Estimates for ideal, clean interfaces

## Pd13Te3 (111)/PbSe (111) interface
estimated r2SCAN+rVV10 results
remark: this method failed a lab check: work of separation
work of separation: 1.67 J/m²

## P-62m TaN(10-11) on I4/mcm Hf2Ge(211)
estimated r2SCAN+rVV10 results
work of separation: 3.83 J/m²

## CaAg (111)/hexagonal Co (0001) interface
estimated r2SCAN+rVV10 results
work of separation: 2.42 J/m²

## Ru5Si3 (010)/AlB2 (10-11) interface
estimated r2SCAN+rVV10 results
work of separation: 3.52 J/m²

## Zr3Te (110)/SrRuO3 (100) interface
estimated r2SCAN+rVV10 results
work of separation: 4.1 J/m²

## Be (0001)/B-type pentoxide-structured Nb2O5 (100)
estimated r2SCAN+rVV10 results
remark: this method failed a lab check: a work of adhesion's change between two substrates
work of separation: 1.23 J/m²

## Ru (0001)/hexagonal CdSe (10-10) interface
estimated r2SCAN+rVV10 results
remark: this method failed a lab check: work of separation
work of separation: 1.81 J/m²

## Cu3TaS4 (110)/SiC2N4 (110) interface
estimated r2SCAN+rVV10 results
work of separation: 0.32 J/m²

## Fm-3m LuN(100) on F-43m CuBr(110)
estimated r2SCAN+rVV10 results
work of separation: 0.94 J/m²

## LuRh2 (111)/BaTe3 (101) interface
estimated r2SCAN+rVV10 results
remark: this method failed a lab check: work of separation
work of separation: 2.38 J/m²

## MoSi2 (001)/LaSb (100) interface
estimated r2SCAN+rVV10 results
work of separation: 1.76 J/m²

## P-62m Pd2Si(0001) on Cmc21 Si2N2O(100)
estimated r2SCAN+rVV10 results
remark: this method failed a lab check: work of separation
work of separation: 2.43 J/m²